ML-DFT-HSE06 gives Cs6AcLaSc4Se12 (C2/m, no. 12) an estimated smallest direct band-gap energy E_g,dir of 2.72 eV.

ML-r2SCAN+rVV10 gives C28H24Pd2As6O12 (P-1) an estimated smallest direct band-gap energy E_g,dir of 1.60 eV.

ML-DFT-HSE06 gives Cs4Zn3In3Bi4Sb3 (Cmce) an estimated smallest direct band-gap energy E_g,dir of 0.71 eV.

ML-r2SCAN+U gives NiWO3 (P21, no. 4) an estimated smallest direct band-gap energy E_g,dir of 1.30 eV.

ML-DFT-HSE06 predicts that AlGaS3 (R3m, no. 160) has an estimated smallest direct band-gap energy E_g,dir of 3.03 eV.

ML-DFT-HSE06 gives ZnY2TiN4 (I-42m, no. 121) an estimated smallest direct band-gap energy E_g,dir of 2.93 eV.

ML-DFT-HSE06 predicts that Ba4PTe2I (I4/mmm) has an estimated smallest direct band-gap energy E_g,dir of 1.56 eV.

ML-DFT-r2SCAN predicts that BaMg(TeO3)2 (C2/c, no. 15) has an estimated smallest direct band-gap energy E_g,dir of 3.76 eV.

ML-r2SCAN+rVV10 gives InSb3F18 (Amm2, no. 38) an estimated smallest direct band-gap energy E_g,dir of 4.47 eV.

ML-r2SCAN+rVV10 gives Si20H22CuN4Se8 (P-1, no. 2) an estimated smallest direct band-gap energy E_g,dir of 1.10 eV.

ML-DFT-r2SCAN predicts that PdSiS3 (R3m) has an estimated smallest direct band-gap energy E_g,dir of 1.56 eV.

ML-r2SCAN+U predicts that Cu3Ni13O16 (Pm-3n) has an estimated smallest direct band-gap energy E_g,dir of 1.15 eV.

ML-DFT-r2SCAN gives Rb2KRuOF5 (I4mm, no. 107) an estimated smallest direct band-gap energy E_g,dir of 0.93 eV.

ML-DFT-HSE06 gives NbN2H (R3m, no. 160) an estimated smallest direct band-gap energy E_g,dir of 2.76 eV.

ML-DFT-HSE06 predicts that K5Hf2F13 (C2/m, no. 12) has an estimated smallest direct band-gap energy E_g,dir of 8.90 eV.

ML-r2SCAN+rVV10 gives In3TlP4 (I-42m, no. 121) an estimated smallest direct band-gap energy E_g,dir of 0.53 eV.